Estimates for ideal, clean interfaces

1. Nb<sub>3</sub>S<sub>4</sub> (10-10)/KAlF<sub>4</sub> (001) interface: ML-r2SCAN+rVV10 (remark: this method failed a lab check: work of separation) work of separation (WoS) 0.48 J/m²
2. TiGe<sub>2</sub> (010)/Cs<sub>2</sub>HgO<sub>2</sub> (101) interface: ML-r2SCAN+rVV10 (remark: this method failed a lab check: work of separation) work of separation (WoS) 0.36 J/m²
3. I41md NbAs(001) on R-3m RbSmSe2(10-11): ML-r2SCAN+rVV10 (remark: this method failed a lab check: work of separation) work of separation (WoS) 1.27 J/m²
4. Nb<sub>3</sub>Te (110)/Ba<sub>3</sub>GeO (010) interface: ML-r2SCAN+rVV10 (remark: this method failed a lab check: work of separation) work of separation (WoS) 1.59 J/m²
5. LiH (100)/BiOF (001) interface: ML-r2SCAN+rVV10 work of separation (WoS) 0.57 J/m²
6. BaSnO<sub>3</sub> (100)/AgScO<sub>2</sub> (01-12) interface: ML-r2SCAN+rVV10 work of separation (WoS) 1.2 J/m²
7. Ru<sub>5</sub>Si<sub>3</sub> (110)/TiAl<sub>3</sub> (001) interface: ML-r2SCAN+rVV10 work of separation (WoS) 4.74 J/m²
8. P42/mnm IrO2(110) on P63cm YInO3(10-10): ML-r2SCAN+rVV10 (remark: this method failed a lab check: work of separation) work of separation (WoS) 1.95 J/m²
9. LaTaO<sub>4</sub> (100)/ZnSe (110) interface: ML-r2SCAN+rVV10 work of separation (WoS) 0.77 J/m²
10. I-42d MgSiAs2(110) on R-3 TiNb3O6(10-11): ML-r2SCAN+rVV10 work of separation (WoS) 1.09 J/m²
11. LiPd (0001)/TiO<sub>2</sub> (100) (P4<sub>2</sub>/mnm) interface: ML-r2SCAN+rVV10 (remark: this method failed a lab check: work of separation) work of separation (WoS) 2.16 J/m²
12. Pm-3m NdB6(111) on P42/mnm TaO2(100): ML-r2SCAN+rVV10 work of separation (WoS) 1.58 J/m²
13. Fd-3m LaRu2(111) on Fd-3m LaRh2(111): ML-r2SCAN+rVV10 work of separation (WoS) 3.33 J/m²
14. Zr<sub>5</sub>Al<sub>3</sub>C (10-10)/YGe<sub>3</sub> (010) interface: ML-r2SCAN+rVV10 work of separation (WoS) 3.43 J/m²
15. Ag (001) bonded to Si-ended W<sub>5</sub>Si<sub>3</sub> (110): ML-r2SCAN+rVV10 (remark: this method has passed no lab check, and failed one on pairs that react) interfacial cleavage energy 2.02 J/m²
16. Pt (110)/Cu<sub>2</sub>S (100) interface: ML-r2SCAN+rVV10 (remark: this method failed a lab check: work of separation) work of separation (WoS) 2.16 J/m²